Mo(110) in contact with LaGaO₃(010) (orthorhombic perovskite structure) | ML-r2SCAN+rVV10 (remark: this method failed a lab check) | work of separation 2.96 J/m²
Os(0001) in contact with PbF₂(110) (fluorite structure) | ML-r2SCAN+rVV10 (remark: this method failed a lab check) | work of separation 0.75 J/m²
Al₃Sc(111) in contact with KBr(001) (rock salt structure) | ML-r2SCAN+rVV10 (remark: this method failed a lab check) | work of separation 0.33 J/m²
Ir(001) in contact with In₂O₃(110) (bixbyite structure) | ML-r2SCAN+rVV10 (remark: this method failed a lab check) | work of separation 2.20 J/m²